# ML estimates for real and hypothetical materials

Compound & Symmetry & Theory & Remark & Highest-frequency Γ mode without LO–TO splitting [cm^-1] \\
\hline
Al8In3Ga21 & R3, rhombohedral & ML-r2SCAN meta-GGA & without LO-TO splitting & 273 \\